Estimated by a model fitted to DFT

1. bulk 2H-WS$_{2}$ [P6$_{3}$/mmc], $\mathrm{Mo_{i}}$ migration, charge state +4: estimated r2SCAN migration barrier 1.33 eV
2. diamond cubic Si, $\mathrm{Be_{i}}$-$\mathrm{O_{i}}$: ML-predicted HSE06 binding energy (positive if they attract) (Fermi level at the valence band's top) 0.57 eV
3. β-Ga$_{2}$O$_{3}$, $\mathrm{Sn_{Ga}}$-$\mathrm{Fe_{i}}$: surrogate HSE06 binding energy (positive if they attract) (Fermi level at the conduction band's bottom) 0.01 eV
4. C [Fd$\bar{3}$m], $\mathrm{Sn_{C}}$-$\mathrm{Zn_{C}}$: ML-predicted HSE06 (remark: shallow levels aren't counted) transition level above valence band (+1/0) 0.54 eV
5. beta-Si$_{3}$N$_{4}$, $\mathrm{In_{Si}}$-$\mathrm{H_{i}}$: ML-predicted HSE06 (remark: shallow levels aren't counted) transition level below conduction band (0/-2) 1.78 eV
6. HfZrO4 [Pc], Si on Zr's site next to Ta on Zr's site, an ordered alloy: ML-predicted HSE06 binding energy (positive if they attract) (Si_Zr(-2) + Ta_Zr(-1) → Si_Zr–Ta_Zr(-3)) -0.07 eV
7. wurtzite GaN [P6$_{3}$mc], $\mathrm{Y_{Ga}}$-$\mathrm{F_{i}}$: estimated HSE06 binding energy (positive if they attract) (Y_Ga(0) + F_i(+1) → Y_Ga–F_i(+1)) 0.55 eV
8. zinc-blende GaP [F-43m], Ag on Ga's site next to N on P's site: surrogate HSE06 binding energy (positive if they attract) (Ag_Ga(-1) + N_P(0) → Ag_Ga–N_P(-1)) 0.51 eV
9. w-AlN, $\mathrm{K_{Al}}$-$\mathrm{Y_{Al}}$: ML-estimated HSE06 binding energy (positive if they attract) (K_Al(-1) + Y_Al(0) → K_Al–Y_Al(-1)) 0.18 eV
10. 2H-MoS$_{2}$, $\mathrm{Cl_{S}}$-$\mathrm{Na_{i}}$: estimated HSE06 (remark: shallow levels aren't counted) transition level above valence band (+2/+1) 0.54 eV
11. hafnon (HfSiO$_{4}$), $\mathrm{Be_{Si}}$-$\mathrm{H_{i}}$: estimated HSE06 (remark: shallow levels aren't counted) transition level above valence band (-1/-3) 6.16 eV
12. bixbyite In$_{2}$O$_{3}$, $\mathrm{Ca_{In}}$-$\mathrm{Mn_{In}}$: surrogate HSE06 binding energy (positive if they attract) (Ca_In(-1) + Mn_In(0) → Ca_In–Mn_In(-1)) 0.13 eV